These calculated values have been blurred a little, so none is exact.

Within the approximate r2SCAN approximation, the minimum energy found with respect to the nearest pair for charge -1 and defect–defect distance 4.7 Å for In on Ga's site next to Si on As's site in zinc-blende GaAs (F-43m) takes the value about -0.19 eV.
If approximate r2SCAN is used for the Cl–vacancy pair moving on the O sublattice in TiO₂ (I4₁/amd, anatase, q = +3) (remark: The r2SCAN search in 96 sites also met a path whose top is at only about 1.5 eV), the resulting three-dimensional migration energy is 1.89 eV.
Modelling S_O-C_O in monoclinic HfO₂ (remark: a level of C_O–S_O may be missing) with approximate HSE06, one finds that the binding energy Eb for neutral defects (positive means attraction) is 2.81 eV.
Modelling the Br interstitial at the interface between Ge and the Si(110) substrate (incorporated dose: 1.59x10^14 at/cm2) (remark: another sort of site lies lower) with approximate r2SCAN, one finds that the segregation energy from bulk Ge is -0.01 eV.
Approximate HSE06 puts the segregation energy from bulk Si for H (interstitial) at the boundary between the Si₀.₅Ge₀.₅ layer and the underlying Si(001) (incorporated dose: 1.69x10^14 at/cm2) (remark: the alloy is an ordered stand-in) at about 0.0 eV.
With the approximate r2SCAN functional, the unrelaxed Wad for crystalline HfNbC2 on amorphous HfO2 with 2 O/nm² between them (remark: a learned potential made the glass) works out to 3.91 J/m2.
Within the approximate r2SCAN+rVV10 with HSE06 band edges approximation, the conduction band lineup (SnO₂ measured from SiC) for P42/mnm SnO2(110) on F-43m SiC(110) takes the value about -1.09 eV.
For reference, the approximate r2SCAN with HSE06 band edges EF − Ev at the interface for ZnO(10-10) covered by NbIr₃ (remark: this method failed its lab check) is 2.52 eV.
With the approximate PBE0 functional, the (0/-2) level relative to the valence band maximum for Hᵢ-Zr_Sc in bixbyite Sc₂O₃ works out to 5.64 eV.
Using approximate r2SCAN+rVV10 with HSE06 band edges, we find that the valence band lineup (FeSe₂ measured from Te₂SO₇) for Pnnm FeSe2(010) on Pmn21 Te2SO7(010) is 4.1 eV.
The short answer is that the approximate r2SCAN+rVV10 with HSE06 band edges conduction band lineup (GaSb measured from Dy₂O₃) for F-43m GaSb(110) on Ia-3 Dy2O3(110) (remark: 4f levels left out) is -1.97 eV.
Result for a-Co₀.₅₀Si₀.₅₀/Si interface model 2 with Se_Si in plane 4 (site 1, 4 Si in the first shell), approximate r2SCAN (VASP, relaxed) level, ΔΦBn: about -1.17 eV.
The approximate r2SCAN+rVV10 with HSE06 band edges result for the conduction band lineup (MoS₂ measured from Ta₂O₅) of R3m MoS2(0001) on C2/c Ta2O5(100) is 0.01 eV.
Note on Hf_Zr-Ga_Zr in monoclinic ZrO₂ (remark: the host may rearrange around Ga_Zr–Hf_Zr(+1); the host may rearrange around Ga_Zr–Hf_Zr(+2)): (+2/+1) level relative to the valence band maximum with approximate HSE06 is 0.29 eV.
The valence band lineup (GaAs₀.₅P₀.₅ measured from Hg₀.₁₂₅Zn₀.₈₇₅S₀.₆₈₇₅Se₀.₃₁₂₅) obtained with approximate HSE06 + spin-orbit coupling for the GaAsP (P content 50%)–Hg₀.₁₂₅Zn₀.₈₇₅S₀.₆₈₇₅Se₀.₃₁₂₅ heterointerface, (110) orientation, at the in-plane lattice constant of AlP₀.₈₇₅Sb₀.₁₂₅ is 0.77 eV.
System: the Ag–vacancy pair moving on the Cu sublattice in Cu (Fm-3m, fcc); functional: approximate r2SCAN; three-dimensional migration energy: 0.9 eV.
